Formula & Method & Remark & Young's modulus [GPa] \\
\hline
amorphous Al58Na38Si4 oxide & ML-r2SCAN+rVV10 & a learned potential made the glass & 82 \\
amorphous (K$_{2}$O)$_{0.343}$(SiO$_{2}$)$_{0.54}$(B$_{2}$O$_{3}$)$_{0.117}$ & ML-r2SCAN+rVV10 & a learned potential made the glass & 29.3 \\
amorphous Al$_{0.57}$Ca$_{0.32}$Si$_{0.11}$O$_{0.558}$N$_{0.558}$ & ML-r2SCAN+rVV10 & a learned potential made the glass & 137 \\
amorphous Si84C16 at 1.605 g/cm³ & ML-r2SCAN+rVV10 & a learned potential made the glass & 58 \\
amorphous Co58B38Ta4 & ML-r2SCAN & a learned potential made the glass; the modulus is about 15% above a fully relaxed glass's & 226 \\
amorphous Na$_{66}$Ni$_{15}$Si$_{19}$ & ML-r2SCAN & a learned potential made the glass; the modulus is about 15% above a fully relaxed glass's & 23.6 \\
amorphous (In$_{2}$O$_{3}$)$_{0.6}$(MgO)$_{0.352}$(WO$_{3}$)$_{0.048}$ & ML-r2SCAN+rVV10 & a learned potential made the glass & 110 \\
amorphous (Ta$_{2}$O$_{5}$)$_{0.538}$(MgO)$_{0.462}$ & ML-r2SCAN+rVV10 & a learned potential made the glass & 101 \\
amorphous Sr$_{65}$N$_{29}$H$_{6}$ (2.608 g/cc) & ML-r2SCAN+rVV10 & a learned potential made the glass & 46.5 \\
amorphous (TiO$_{2}$)$_{0.91}$(MgO)$_{0.09}$ & ML-r2SCAN+rVV10 & a learned potential made the glass & 124 \\
amorphous (Al$_{2}$O$_{3}$)$_{0.833}$(Li$_{2}$O)$_{0.127}$(SiO$_{2}$)$_{0.039}$ & ML-r2SCAN+rVV10 & a learned potential made the glass & 143 \\
amorphous Ge$_{4}$Sb$_{21}$S$_{75}$ & ML-r2SCAN+rVV10 & a learned potential made the glass & 15.7 \\
amorphous Ge$_{26}$P$_{14}$N$_{8}$H$_{52}$ (1.831 g/cc) & ML-r2SCAN+rVV10 & a learned potential made the glass & 42.6 \\
amorphous In73Sn18Al9 oxide & ML-r2SCAN+rVV10 & a learned potential made the glass & 114 \\
amorphous Ta49Ti21Nb18Ba12 oxide & ML-r2SCAN+rVV10 & a learned potential made the glass & 82 \\
amorphous Si55Hf30P15 & ML-r2SCAN & a learned potential made the glass; the modulus is about 15% above a fully relaxed glass's & 123 \\
amorphous B$_{0.7}$Sc$_{0.3}$O$_{0.6}$N$_{0.6}$ & ML-r2SCAN+rVV10 & a learned potential made the glass & 103 \\
amorphous (ZrO$_{2}$)$_{0.889}$(Ta$_{2}$O$_{5}$)$_{0.111}$ & ML-r2SCAN+rVV10 & a learned potential made the glass & 131 \\
amorphous (Nb$_{2}$O$_{5}$)$_{0.266}$(HfO$_{2}$)$_{0.403}$(Y$_{2}$O$_{3}$)$_{0.173}$(ZrO$_{2}$)$_{0.158}$ & ML-r2SCAN+rVV10 & a learned potential made the glass & 113 \\
amorphous C95N5 at 2.359 g/cm³ & ML-r2SCAN+rVV10 & a learned potential made the glass & 304 \\
amorphous Al$_{0.48}$Si$_{0.41}$Zr$_{0.11}$O$_{0.898}$N$_{0.574}$ & ML-r2SCAN+rVV10 & a learned potential made the glass & 163 \\
amorphous La65Si26Hf9 oxide & ML-r2SCAN+rVV10 & a learned potential made the glass & 83 \\
amorphous Ti$_{0.55}$Si$_{0.45}$O$_{0.511}$N$_{0.992}$ & ML-r2SCAN+rVV10 & a learned potential made the glass & 166 \\
amorphous Ga$_{94}$B$_{6}$ & ML-r2SCAN+rVV10 & a learned potential made the glass & 66 \\
amorphous La$_{51}$Fe$_{49}$ (1.981 g/cc) & ML-r2SCAN+rVV10 & a learned potential made the glass & 38.2 \\
amorphous Sr76Ti24 oxynitride with 50% N & ML-r2SCAN+rVV10 & a learned potential made the glass & 54 \\
amorphous Ta50Ga27Hf14Ti9 oxide & ML-r2SCAN+rVV10 & a learned potential made the glass & 100 \\
amorphous Ge8Te50Se42 & ML-r2SCAN+rVV10 & a learned potential made the glass & 16.7 \\
amorphous Si67H24N9 at 1.981 g/cm³ & ML-r2SCAN+rVV10 & a learned potential made the glass & 74 \\
amorphous (Nb$_{2}$O$_{5}$)$_{0.377}$(SiO$_{2}$)$_{0.462}$(Ta$_{2}$O$_{5}$)$_{0.108}$(La$_{2}$O$_{3}$)$_{0.054}$ & ML-r2SCAN+rVV10 & a learned potential made the glass & 66 \\
amorphous Si$_{0.41}$Y$_{0.38}$Al$_{0.21}$O$_{1.019}$N$_{0.458}$ & ML-r2SCAN+rVV10 & a learned potential made the glass & 125 \\
amorphous (TiO$_{2}$)$_{0.554}$(La$_{2}$O$_{3}$)$_{0.205}$(HfO$_{2}$)$_{0.241}$ & ML-r2SCAN+rVV10 & a learned potential made the glass & 107 \\